Approximate values from a learned model for known or invented materials (not calculations):

B-Zr-O-N glass (cation ratio B:Zr = 60:40, N/(N+O) = 0.31) by ML-r2SCAN+rVV10 (remark: a learned potential made the glass) => mass density 3.81 g/cm3
amorphous S5Se95 by ML-r2SCAN+rVV10 (remark: a learned potential made the glass) => mass density 4.08 g/cm3
Si–As–Te–S glass (26 at.% Si, 5 at.% As, 44 at.% Te and 25 at.% S) by ML-r2SCAN+rVV10 (remark: a learned potential made the glass) => mass density 3.76 g/cm3
Ge–Si–Se glass (44 at.% Ge, 7 at.% Si and 49 at.% Se) by ML-r2SCAN+rVV10 (remark: a learned potential made the glass) => mass density 4.57 g/cm3
GaSrOx glass (Ga:Sr = 65:35) by ML-r2SCAN+rVV10 (remark: a learned potential made the glass) => mass density 4.81 g/cm3
amorphous Si68K23Zr5B4 oxide by ML-r2SCAN+rVV10 (remark: a learned potential made the glass) => mass density 2.33 g/cm3
Lu–As–Sb glass (42 at.% Lu, 22 at.% As and 36 at.% Sb) by ML-r2SCAN+rVV10 (remark: a learned potential made the glass) => mass density 8.64 g/cm3
Hf–Ge–Sb glass (5 at.% Hf, 33 at.% Ge and 62 at.% Sb) by ML-r2SCAN+rVV10 (remark: a learned potential made the glass) => mass density 6.17 g/cm3